These notes report only estimates from a machine-learned model of what the named methods would give, not calculations or measurements. Some random noise has been added.

Turning to Ca on a host lattice site adjacent to Ca at a site normally held by Ge in germanium, the ML-predicted HSE06 binding energy (cost of moving the two defects far apart, all species neutral) amounts to about 2.3 eV.
ML-predicted r2SCAN puts the relaxed separation energy per unit area for Pt(001) on SrHfO3(001) (orthorhombic perovskite structure) with O at a dose of 9.6e14 cm^-2 where the two meet (remark: not checked against measurements) at 0.6 J/m2.
System: Pd on a host lattice site in the first coordination shell of a vacant lattice site in germanium; functional: ML-predicted HSE06; binding energy (neutral pair relative to its separate neutral parts, positive if bound): 1.6 eV.
In the ML-predicted HSE06 description of zinc-blende AlAs with a single Sc interstitial sitting right next to one H atom in an interstitial position, the defect binding energy (pair and separate parts all uncharged, positive means bound) is 2.3 eV.
